# A fitted model's guesses (not calculations)

formula; theory; remark; formation energy [eV/atom]
a-Ca0.44Si0.25Hf0.21B0.1O1.51; ML-r²SCAN+rVV10; a learned potential made the glass; -3.3
a-CH (atomic ratio C:H = 97:3, ρ = 2.391 g/cm³); ML-r²SCAN+rVV10; a learned potential made the glass; 0.6
a-Te0.51Al0.49O1.75; ML-r²SCAN+rVV10; a learned potential made the glass; -2.0
amorphous Mo40Si37N23 at 2.460 g/cm³; ML-r²SCAN+rVV10; a learned potential made the glass; -0.2
a-B0.47K0.33Si0.2O1.27; ML-r²SCAN+rVV10; a learned potential made the glass; -2.6
a-Te0.48Ge0.29Sb0.13As0.1; ML-r²SCAN+rVV10; a learned potential made the glass; 0.1
a-C0.4B0.36N0.24 (ρ = 3.011 g/cm³); ML-r²SCAN+rVV10; a learned potential made the glass; 0.0
amorphous La0.67Ni0.33 alloy; ML-r²SCAN; a learned potential made the glass; -0.1